compound & functional & remark & EWF [eV] \\
\hline
a-ZrO$_{2}$/Ta$_{3}$Co interface, with 7 O/nm² at the interface & ML-r2SCAN & a learned potential made the glass; this method failed a lab check & 4.00 \\
W3Ir on amorphous Al2O3 with 7 O/nm² between them & ML-r2SCAN & a learned potential made the glass; this method failed a lab check & 5.11 \\
BaY on amorphous HfO2 & ML-r2SCAN & a learned potential made the glass; this method failed a lab check & 3.23 \\
GaV on amorphous SiO2 & ML-r2SCAN & a learned potential made the glass; this method failed a lab check & 4.34 \\
a-HfSiO$_{4}$/ScMg interface & ML-r2SCAN & a learned potential made the glass; this method failed a lab check & 3.68 \\
a-HfO$_{2}$/crystalline V$_{3}$ZrN$_{4}$ interface & ML-r2SCAN & a learned potential made the glass; this method failed a lab check & 3.76 \\
a-ZrO$_{2}$/crystalline Mo$_{3}$Zr interface, with 4.5 O/nm² at the interface & ML-r2SCAN & a learned potential made the glass; this method failed a lab check & 3.89 \\
Cu3Al on amorphous HfO2 & ML-r2SCAN & a learned potential made the glass; this method failed a lab check & 3.85 \\